Source of all values: a machine-learned model estimating the named method's output, not calculations or measurements. Some random noise has been added.

ML-predicted HSE06 predicts the interstitial binding energy (relative to the existing neutral cluster and a distant neutral interstitial, positive if bound) for the defect in Ge (Fd-3m) made by adding an extra Ni atom between lattice sites to a monovacancy with three Al substituted in its first shell to be 2.5 eV.
Property: neutral-pair binding energy; system: S on the P sublattice as a nearest neighbour of Pt at an interstitial site in zinc-blende InP; ML-predicted HSE06 value: about 0.52 eV.
ML-predicted r2SCAN work of separation (relaxed, with the impurity staying on whichever surface gives the lower energy) for an overlayer of Sr(111) on W-ended tungsten carbide-type WC(0001) with H at a coverage of 0.86 ML at the buried interface (remark: not checked against measurements): 1.73 J/m².
The value we adopt for the ML-predicted r2SCAN segregation energy (final minus initial energy as the dopant leaves the semiconductor interior for the best interface site) of one N atom in place of a host Si atom at the boundary between SiGe(001) and a film of Ag (fcc) (remark: an idealized interface) is about -1.5 eV.
Going by ML-predicted r2SCAN, the impurity-modified work of separation for an interface holding 12.2 C atoms per square nanometre between Ag(111) and Fe2P-type Pd2Si(11-21) (remark: not checked against measurements) should be 0.77 J/m².
Applied to the first-neighbour pair formed by substitutional Zn on the Cu site and the Hf_i defect in Cu2O (Pn-3m), ML-predicted HSE06 gives the association energy (energy released on pairing, with all species neutral) as 0.6 eV.
With exchange and correlation described by ML-predicted HSE06, the binding energy (separated minus paired, all defects neutral) for the Ba-on-Cd substitution and the O_Te substitutional defect on neighbouring sites in CdTe (F-43m) is 1.4 eV.
Result for a single ZnV defect in silicon with one C atom in an interstitial position attached, ML-predicted HSE06 level, trapping energy (energy released when the neutral cluster binds one more neutral interstitial): 5.7 eV.
For a system consisting of Sn(100) bonded to ZnWO4(010) (wolframite structure) with a sheet density of 4.4e14 C atoms per cm² in between (remark: not checked against measurements), the ML-predicted r2SCAN work of separation is 0.01 J/m².
ML-predicted r2SCAN+rVV10 | the Ca(001)/ScB2(10-11) (aluminium diboride structure) interface with 5.6 Ti atoms per square nanometre (remark: this method has passed no lab check, and failed one on pairs that react) | impurity-modified work of separation | 1.4 J/m2
System: the Cl interstitial located at the Si(001)/amorphous TaYO4 boundary (remark: an idealized interface; a learned potential made the glass); functional: ML-predicted r2SCAN; segregation energy: -4.40 eV.
System: Rh(001) on CaF2(111) (fluorite structure) with P at a coverage of 0.20 ML where the two meet (remark: not checked against measurements); functional: ML-predicted r2SCAN; film-substrate work of separation (including relaxation, with the impurity remaining on the surface where it is more stable): 0.1 J/m2.
